A fitted model's guesses for materials that may not exist.

- Fr2Ca9Mg4Te14 in P2221: ML-r2SCAN+rVV10 Debye characteristic temperature from the first moment of the phonon spectrum 241 K
- Bi2CdO6 in P-31m: ML-r2SCAN Debye characteristic temperature from the first moment of the phonon spectrum 606 K
- Re3B2 in P4/mbm: ML-r2SCAN Debye characteristic temperature from the first moment of the phonon spectrum 606 K
- Rh3Ir4 in Cmmm: ML-r2SCAN Debye characteristic temperature from the first moment of the phonon spectrum 296 K
- Ba3Fe2(VO4)4 in P21/c: ML-r2SCAN Debye characteristic temperature from the first moment of the phonon spectrum 698 K
- Sc5Tl5Te4S6O40 in P63: ML-r2SCAN Debye characteristic temperature from the first moment of the phonon spectrum 817 K
- Ba2Bi(GaO3)2F in P21/m: ML-r2SCAN Debye characteristic temperature from the first moment of the phonon spectrum 542 K
- NiMnSe4 in P21/c: ML-r2SCAN Debye characteristic temperature from the first moment of the phonon spectrum 294 K
- Rb3GaB2S6 in R-3c: ML-r2SCAN+rVV10 Debye characteristic temperature from the first moment of the phonon spectrum 500 K
- MgIn2HgAs2Se2 in P-4: ML-r2SCAN Debye characteristic temperature from the first moment of the phonon spectrum 277 K
- VAg3Sb2Au in P-3m1: ML-r2SCAN Debye characteristic temperature from the first moment of the phonon spectrum 206 K
- NaNiBiF6 in P312: ML-r2SCAN Debye characteristic temperature from the first moment of the phonon spectrum 444 K
- AgInGeSe4 in I-4: ML-r2SCAN+rVV10 Debye characteristic temperature from the first moment of the phonon spectrum 268 K
- Ti2FeB2 in P2/m: ML-r2SCAN Debye characteristic temperature from the first moment of the phonon spectrum 765 K
- Ba2Lu4NbAsO12 in Cmcm: ML-r2SCAN Debye characteristic temperature from the first moment of the phonon spectrum 582 K
- Na2Pb3S4 in R-3m: ML-r2SCAN+rVV10 Debye characteristic temperature from the first moment of the phonon spectrum 246 K
- Na2USiO6 in P42/m: ML-r2SCAN Debye characteristic temperature from the first moment of the phonon spectrum 717 K
- MgInF6 in Fm-3m: ML-r2SCAN Debye characteristic temperature from the first moment of the phonon spectrum 459 K
- Co3IrO8 in P21/c: ML-r2SCAN+U Debye characteristic temperature from the first moment of the phonon spectrum 844 K
- InH2Br in R-3m: ML-r2SCAN+rVV10 Debye characteristic temperature from the first moment of the phonon spectrum 1131 K
- Dy2O2(CrO4) in C2/c: ML-r2SCAN Debye characteristic temperature from the first moment of the phonon spectrum 715 K
- C7H7BrN2S in P-1: ML-r2SCAN+rVV10 Debye characteristic temperature from the first moment of the phonon spectrum 2080 K
- Sc3MnCo2SiGe3 in Imm2: ML-r2SCAN Debye characteristic temperature from the first moment of the phonon spectrum 390 K
- DyAl3(BiO3)4 in R32: ML-r2SCAN Debye characteristic temperature from the first moment of the phonon spectrum 654 K
- Rb2BaSiF8 in Cm: ML-r2SCAN Debye characteristic temperature from the first moment of the phonon spectrum 527 K
- PbF2 in Pnma: ML-r2SCAN+rVV10 Debye characteristic temperature from the first moment of the phonon spectrum 321 K
- zinc aluminum telluride in I-4: ML-r2SCAN+rVV10 Debye characteristic temperature from the first moment of the phonon spectrum 305 K
- Y2Nb2Au6SeS8 in Pbcm: ML-r2SCAN+rVV10 Debye characteristic temperature from the first moment of the phonon spectrum 354 K
- Ba2KO2F in R-3m: ML-r2SCAN Debye characteristic temperature from the first moment of the phonon spectrum 318 K
- YbIrGa5 in P4/mmm: ML-r2SCAN Debye characteristic temperature from the first moment of the phonon spectrum 263 K
- strontium digallide in P6/mmm: ML-r2SCAN Debye characteristic temperature from the first moment of the phonon spectrum 241 K
- K5Na10Ge3As9 in Pnma: ML-r2SCAN+rVV10 Debye characteristic temperature from the first moment of the phonon spectrum 263 K